ZnCoSi2O6 [C2/c] | ML-r2SCAN+U | mean electron effective mass 14.8 m_e
Sn2Ge6IrPd3Rh4 [I4/mcm] | ML-DFT-r2SCAN | phonon-limited resistivity at 300 K 46.3 μΩ cm